Formula	Symmetry	Functional	σ_abs/V for a small spherical nanoparticle in water at λ = 700–1350 nm [μm²/μm³]
tetragonal Al1 Mn2 W1	P4/mmm	ML-DFT (r2SCAN)	4.7
tetragonal Ni1 Pt6 Ti1	I4/mmm	ML-DFT (r2SCAN)	2.9
monoclinic Cr9 Mg1 Pd3	C2/m	ML-DFT (r2SCAN)	4.3
tetragonal Cu1 P3 Pd4 Sr2	P-4m2	ML-DFT (r2SCAN)	9
monoclinic Nb2 Ru1 Se4	C2/m	ML-DFT (r2SCAN)	5.5
tetragonal Pd6 Ru1 V1	P4/mmm	ML-DFT (r2SCAN)	2.6
YCu2WP2	P-3m1	ML-DFT (r2SCAN)	5.3
tetragonal Al3 Ga1 Rh5 Zr1	P4/mmm	ML-DFT (r2SCAN)	5.8
rhombohedral Au1 Ru3 Sb2 Sc3 Zr6	R3m	ML-DFT (r2SCAN)	4.8
orthorhombic Mn2 Ni2 Pd2 Se1 Si1	Cmcm	ML-DFT (r2SCAN)	5.7
orthorhombic B1 Er1 Pt1	Immm	ML-DFT (r2SCAN)	5.9
ScFeIr2	P4/mmm	ML-DFT (r2SCAN)	3.2
monoclinic Ag17 Pt7 Sc1 Sn7 Sr7	C2/m	ML-DFT (r2SCAN)	5.7
Hf3NbAl2C2	P3m1	ML-DFT (r2SCAN)	5.9
hexagonal Cu3 La3 Pd2 Rh1	P-62m	ML-DFT (r2SCAN)	6.1
tetragonal Al5 Co4 Cu1	P4/mmm	ML-DFT (r2SCAN)	5.9
tetragonal Mg1 P2 Pt1 Ru1	I-4m2	ML-DFT (r2SCAN)	5.5
Fe2SnGe	P6mm	ML-DFT (r2SCAN)	5.1
rhombohedral Ba6 Ca1 Ni3 Sr2	R-3m	ML-DFT (r2SCAN)	8.4
Ra2YCr2Se2OF4	Amm2	ML-DFT (r2SCAN)	3.1
hexagonal Ca3 Mn2 Pt3	P63/mcm	ML-DFT (r2SCAN)	5.7
tetragonal Mg3 Pt12 Ti1	P4/mmm	ML-DFT (r2SCAN)	3.6
Hf3Pd2AuSi3	P-62m	ML-DFT (r2SCAN)	4.6
hexagonal La1 Zn2	P63/mmc	ML-DFT (r2SCAN)	3.9
Sr2Ru2Ga	Cmce	ML-DFT (r2SCAN)	5.3
NaMg3Si3Pt	P4/mmm	ML-DFT (r2SCAN)	6.9
tetragonal Al2 Cu1 Pt3	P4/mmm	ML-DFT (r2SCAN)	5.6
tetragonal Ca2 Fe1 Ge3 Rh4	P-4m2	ML-DFT (r2SCAN)	5.1
cubic B1 Sb1 V6	Pm-3	ML-DFT (r2SCAN)	3.3
orthorhombic Ga2 Mg1 Sr1 Zn1	Imm2	ML-DFT (r2SCAN)	7.3
tetragonal Cu1 Ga2 Ni6 Ti3 W8	P-4m2	ML-DFT (r2SCAN)	3.3
hexagonal As12 Ga2 Zn5	P6/mmm	ML-DFT (r2SCAN)	3.5